ML-r2SCAN+rVV10 predicts that amorphous Sr₀.₉₃P₀.₀₇O₁.₁₀₅ (remark: a learned potential made the glass) has a mass density of 4.40 g/cm^3.
ML-r2SCAN+rVV10 predicts that amorphous Ga48In40Fe12 oxide (remark: a learned potential made the glass) has a mass density of 5.96 g/cm^3.
ML-r2SCAN+rVV10 gives amorphous Ge₀.₇₁Zn₀.₁₁Si₀.₁Sn₀.₀₈O₁.₈₉ (remark: a learned potential made the glass) a mass density of 3.97 g/cm^3.
ML-r2SCAN+rVV10 predicts that amorphous Sn₀.₀₉Te₀.₉₁ (remark: a learned potential made the glass) has a mass density of 5.89 g/cm^3.
ML-r2SCAN+rVV10 gives amorphous BiHfAlOxNy (Bi:Hf:Al = 50:42:8, O:N = 60:40) (remark: a learned potential made the glass) a mass density of 8.77 g/cm^3.
ML-r2SCAN+rVV10 predicts that amorphous Ta₀.₅₄Ca₀.₃₉Y₀.₀₇O₁.₈₄₅ (remark: a learned potential made the glass) has a mass density of 6.28 g/cm^3.
ML-r2SCAN gives amorphous Fe75P12Co9Ni4 (remark: a learned potential made the glass) a mass density of 7.48 g/cm^3.
ML-r2SCAN+rVV10 gives amorphous Si₀.₃₆B₀.₃P₀.₂₁Pb₀.₁₃O₁.₈₂₅ (remark: a learned potential made the glass) a mass density of 3.09 g/cm^3.
ML-r2SCAN+rVV10 gives amorphous Sr₀.₄₁La₀.₃₈Zr₀.₁₃Hf₀.₀₈O₁.₄ (remark: a learned potential made the glass) a mass density of 5.62 g/cm^3.
ML-r2SCAN gives amorphous W₀.₇₆Ti₀.₁₈Co₀.₀₆ (remark: a learned potential made the glass) a mass density of 15.69 g/cm^3.
ML-r2SCAN predicts that amorphous Co₀.₆₇Ti₀.₂₃Fe₀.₁ (remark: a learned potential made the glass) has a mass density of 7.71 g/cm^3.
ML-r2SCAN+rVV10 gives amorphous La₀.₄₈Si₀.₄Hf₀.₁₂O₁.₇₆ (remark: a learned potential made the glass) a mass density of 5.33 g/cm^3.